C1 Si1 (F-43m), Pd substitutional on Si (PdSi), growth conditions most conducive to defect formation; ML-r2SCAN with HSE06 band edges (remark: further charges may be stable); formation energy ΔEf with the Fermi level at the center of the bandgap 5.49 eV
K2 Mo3 Se4 (Pm-3m), interstitial H atom (H_{i}); an ML model of the study of a defect (r2SCAN, against HSE06's band edges) (remark: further charges may be stable); mid-gap defect formation energy in the most favourable chemical-potential limit 1.39 eV
Bi1 O3 Y1 (R3c), interstitial Al atom (Al_{i}); an ML model of the study of a defect (r2SCAN, against HSE06's band edges) (remark: further charges may be stable); mid-gap defect formation energy in the most favourable chemical-potential limit 3.49 eV
Cl9 Nb2 S4 Tl5 (Immm), interstitial H atom (H_{i}); an ML model of the study of a defect (r2SCAN+rVV10, against HSE06's band edges) (remark: further charges may be stable); mid-gap defect formation energy in the most favourable chemical-potential limit 1.34 eV
Pb2 S8 Zr3 (C2/m), interstitial Ag atom (Ag_{i}); an ML model of the study of a defect (r2SCAN+rVV10, against HSE06's band edges) (remark: further charges may be stable); mid-gap defect formation energy in the most favourable chemical-potential limit -0.10 eV
Br4 I2 K2 Pt1 (I4/mmm), interstitial H atom (H_{i}); an ML model of the study of a defect (r2SCAN+rVV10, against HSE06's band edges) (remark: further charges may be stable); mid-gap defect formation energy in the most favourable chemical-potential limit 1.01 eV
In1 Sb1 Se1 (Cm), N substitutional on Se (NSe), growth conditions most conducive to defect formation; ML-r2SCAN+rVV10 with HSE06 band edges (remark: further charges may be stable); formation energy ΔEf with the Fermi level at the center of the bandgap 2.51 eV
N4 W1 Zn3 (Pmn21), Li substitutional on Zn (LiZn); an ML model of the study of a defect (r2SCAN, against HSE06's band edges, with one trapped carrier's self-interaction removed) (remark: further charges may be stable); mid-gap defect formation energy in the most favourable chemical-potential limit 0.74 eV
Cu2 Ge1 S2 Se2 Zn1 (Pmn21), Mg substitutional on Cu (MgCu), growth conditions most conducive to defect formation; ML-r2SCAN with HSE06 band edges (remark: further charges may be stable); formation energy ΔEf with the Fermi level at the center of the bandgap 0.83 eV
Sr3AlAs3 (Cmce), Ge on Al's site, in the growth that favours it most; ML-r2SCAN+rVV10 with HSE06 band edges (remark: further charges may be stable); formation energy ΔEf with the Fermi level at the center of the bandgap 0.49 eV
La2 Mg1 Te5 Zn1 (Cmc21), O substitutional on Te (OTe), growth conditions most conducive to defect formation; ML-r2SCAN+rVV10 with HSE06 band edges (remark: further charges may be stable); formation energy ΔEf with the Fermi level at the center of the bandgap 1.92 eV
Al2AsP (R3m), interstitial As, in the growth that favours it most; ML-r2SCAN with HSE06 band edges (remark: further charges may be stable); formation energy ΔEf with the Fermi level at the center of the bandgap 3.73 eV
Ge1 Zn1 (Pbca), Ga substitutional on Ge (GaGe), growth conditions most conducive to defect formation; ML-r2SCAN with HSE06 band edges (remark: further charges may be stable); formation energy ΔEf with the Fermi level at the center of the bandgap 0.11 eV
Cu1 Mg1 O2 (Pna21), P substitutional on O (PO), growth conditions most conducive to defect formation; ML-r2SCAN with HSE06 band edges (remark: further charges may be stable); formation energy ΔEf with the Fermi level at the center of the bandgap 6.42 eV
Cr2 Cu5 O8 Ti1 (C2/m), Cu-on-Ti antisite defect (CuTi), growth conditions most conducive to defect formation; ML-r2SCAN with HSE06 band edges (remark: further charges may be stable); formation energy ΔEf with the Fermi level at the center of the bandgap 0.29 eV
Be2 Cd2 Mg1 Se5 (I-4m2), interstitial H atom (H_{i}); an ML model of the study of a defect (r2SCAN+rVV10, against HSE06's band edges) (remark: further charges may be stable); mid-gap defect formation energy in the most favourable chemical-potential limit 1.89 eV
La2Zr2O7 pyrochlore, interstitial Pd atom (Pd_{i}); an ML model of the study of a defect (r2SCAN, against HSE06's band edges) (remark: further charges may be stable); mid-gap defect formation energy in the most favourable chemical-potential limit 3.24 eV
Te1 Zn1, Mn substitutional on Zn (MnZn); an ML model of the study of a defect (r2SCAN+rVV10, against HSE06's band edges) (remark: further charges may be stable); mid-gap defect formation energy in the most favourable chemical-potential limit 0.04 eV
ordered ZnSe0.5S0.5 (I-42d), N substitutional on S (NS); an ML model of the study of a defect (r2SCAN, against HSE06's band edges) (remark: further charges may be stable); mid-gap defect formation energy in the most favourable chemical-potential limit 1.47 eV
CsSr4YAs4 (P21/c), Nd on As's site, in the growth that favours it most; ML-r2SCAN with HSE06 band edges (remark: further charges may be stable); formation energy ΔEf with the Fermi level at the center of the bandgap 2.75 eV
Al2 Be1 N4 Zr1 (I-42m), interstitial H atom (H_{i}); an ML model of the study of a defect (r2SCAN, against HSE06's band edges) (remark: further charges may be stable); mid-gap defect formation energy in the most favourable chemical-potential limit 0.76 eV
La1 O3 Sc1 (Pnma), interstitial H atom (H_{i}), growth conditions most conducive to defect formation; ML-r2SCAN with HSE06 band edges (remark: further charges may be stable); formation energy ΔEf with the Fermi level at the center of the bandgap 1.32 eV
Ag2BeSnS4 (I-4), Ni on Sn's site, in the growth that favours it most; ML-r2SCAN+rVV10 with HSE06 band edges (remark: further charges may be stable); formation energy ΔEf with the Fermi level at the center of the bandgap 1.31 eV
Na1 P1 Zn1 (P4/nmm), C substitutional on P (CP), growth conditions most conducive to defect formation; ML-r2SCAN with HSE06 band edges (remark: further charges may be stable); formation energy ΔEf with the Fermi level at the center of the bandgap 2.54 eV
In2 Li2 O4 S2 Si1 (C2/c), Si vacancy (VSi), growth conditions most conducive to defect formation; ML-r2SCAN with HSE06 band edges (remark: further charges may be stable); formation energy ΔEf with the Fermi level at the center of the bandgap 4.67 eV
InGaSb2 (P-4m2), interstitial H; an ML model of the study of a defect (r2SCAN+rVV10, against HSE06's band edges) (remark: further charges may be stable); mid-gap defect formation energy in the most favourable chemical-potential limit 1.80 eV
O4 Ti1 V1 (I41md), Ti-on-vanadium antisite defect (Ti_{V}), growth conditions most conducive to defect formation; ML-r2SCAN with HSE06 band edges (remark: further charges may be stable); formation energy ΔEf with the Fermi level at the center of the bandgap 0.17 eV
Bi1 In1 Ir2 S6 (P21/m), Ir vacancy (VIr), growth conditions most conducive to defect formation; ML-r2SCAN with HSE06 band edges (remark: further charges may be stable); formation energy ΔEf with the Fermi level at the center of the bandgap 1.10 eV
ordered In0.5Al0.5As (P-4m2), Hg substitutional on Al (HgAl); an ML model of the study of a defect (r2SCAN+rVV10, against HSE06's band edges) (remark: further charges may be stable); mid-gap defect formation energy in the most favourable chemical-potential limit 0.39 eV
O3 Sn1 Sr1 (R3c), Sn self-interstitial (Sn_{i}), growth conditions most conducive to defect formation; ML-r2SCAN with HSE06 band edges (remark: further charges may be stable); formation energy ΔEf with the Fermi level at the center of the bandgap 2.18 eV
O6 Sc1 Y3 (Ia-3), Sr substitutional on Sc (SrSc), growth conditions most conducive to defect formation; ML-r2SCAN with HSE06 band edges (remark: further charges may be stable); formation energy ΔEf with the Fermi level at the center of the bandgap 0.38 eV
O3 Y2 (P-3m1), Mg substitutional on Y (MgY), growth conditions most conducive to defect formation; ML-r2SCAN with HSE06 band edges (remark: further charges may be stable); formation energy ΔEf with the Fermi level at the center of the bandgap -0.01 eV